Estimates, from a fitted model

ML-estimated fundamental band gap [eV]
Br3RbTi | 1.9
Lu0.15Tm0.85VO4 | 3.7
Al0.8Ga0.2N | 5.3
R-3 GeBiTe3 | 0.13
Mn5CoSi2O10 | 4.5
Rb2AgBi(IBr2)2 | 2.1
Al0.79Ga0.21N | 5.3
P3BrO4 | 4.3
Eu2Al2S2O3 | 2.1
AlSnAsSe | 1.0
Bi2TeS2 | 0.33
Ce2(WSe4)3 | 1.1
R3m MoS1.74Te0.26 | 1.6
La0.94Ce0.06SbSe2S | 1.0
B3Ba10Cl3O13 | 4.9
Cd3K2S8Sn2 | 2.5
Cs3Bi1.35Sb0.65Br9 | 2.4
Hf0.1P0.9S3 | 2.5
CeH2C2 | 1.8
YbMn3AgS5 | 1.8
Ca4Ru3O10 | 0.47
P1 SrGe(IO3)4 | 4.1
Ga1.2Sb0.8Se0.15 | 0.67
RbIn(IO3)4 | 4.1